Estimates, from a fitted model

For each compound: ML-estimated formation enthalpy [eV per atom]; ML-estimated atomic volume [Å³]; ML-estimated bulk modulus [GPa]; ML-estimated characteristic Debye temperature [K]; ML-estimated thermal conductivity [W/mK]
NI3 = 0.35 36.8 8.4 102 1.11
As<sub>5</sub>DyO<sub>14</sub> = -1.79 13.43 65 383 3.11
AgCdN = 0.32 15.53 103 240 3.53
As<sub>2</sub>BeK<sub>6</sub>Se<sub>9</sub> = -0.93 30.4 17.3 166 0.70
CdO<sub>4</sub>Sc<sub>2</sub> = -3.20 12.75 171 486 7.2
Fe<sub>3</sub>O<sub>8</sub>Tc = -1.61 11.62 136 469 5.3
RhSn<sub>3</sub> = -0.36 21.5 102 257 11.0
Ba<sub>4</sub>Cl<sub>8</sub>O<sub>3</sub>Tm<sub>2</sub> = -3.11 25.0 40.6 214 1.15
Al<sub>4</sub>Ce<sub>5</sub> = -0.44 26.7 48.4 220 1.46
PdSi<sub>4</sub> = -0.18 16.04 133 463 19.2